According to ML-r2SCAN meta-GGA, Ga$_2$FeTa$_2$ in P4/mbm has an isochoric specific heat at 298 K of 0.21 J/(g K).
According to ML-r2SCAN meta-GGA, Ni$_2$Al$_6$O$_{17}$B$_4$ in Cm has an isochoric specific heat at 298 K of 0.73 J/(g K).
At the ML-r2SCAN meta-GGA level, Ga$_{13}$Eu$_3$O$_{24}$ in C2 shows an isochoric specific heat at 298 K of 0.44 J/(g K).
According to ML-r2SCAN+rVV10, Bi$_2$Ti$_5$SbSe$_5$ in P$\bar{3}$m1 has an isochoric specific heat at 298 K of 0.26 J/(g K).
According to ML-r2SCAN+rVV10, In$_2$K$_3$As$_3$ in Cmce has an isochoric specific heat at 298 K of 0.34 J/(g K).
At the ML-r2SCAN+rVV10 level, ordered LaBr$_{2.5}$Cl$_{0.5}$ in Pm shows an isochoric specific heat at 298 K of 0.27 J/(g K).
At the ML-r2SCAN+U+rVV10 level, InTiCl3 in P-1 shows an isochoric specific heat at 298 K of 0.44 J/(g K).
At the ML-r2SCAN meta-GGA level, Pd$_3$MnGe$_2$ in I4$_1$/amd shows an isochoric specific heat at 298 K of 0.28 J/(g K).
According to ML-r2SCAN meta-GGA, Y2CuZnSb2O2 in P-4m2 has an isochoric specific heat at 298 K of 0.31 J/(g K).
At the ML-r2SCAN meta-GGA level, spinel Y$_2$ZnS$_4$ shows an isochoric specific heat at 298 K of 0.43 J/(g K).
According to ML-r2SCAN+rVV10, B$_6$H$_{12}$F$_2$O$_{12}$S$_2$ in P$\bar{1}$ has an isochoric specific heat at 298 K of 1.1 J/(g K).
According to ML-r2SCAN meta-GGA, Ba2Sr(BO3)2 in R-3m has an isochoric specific heat at 298 K of 0.41 J/(g K).
According to ML-r2SCAN+rVV10, MgBa$_2$AsN in P2$_1$/m has an isochoric specific heat at 298 K of 0.30 J/(g K).
At the ML-r2SCAN meta-GGA level, Ni$_6$Ca$_4$Ge$_2$As$_2$C in P1 shows an isochoric specific heat at 298 K of 0.42 J/(g K).
According to ML-r2SCAN+U, Ba5Nb12W12S36O14 in P3m1 has an isochoric specific heat at 298 K of 0.31 J/(g K).
According to ML-r2SCAN meta-GGA, CaBa$_2$C$_6$O$_6$N$_6$ in R$\bar{3}$ has an isochoric specific heat at 298 K of 0.51 J/(g K).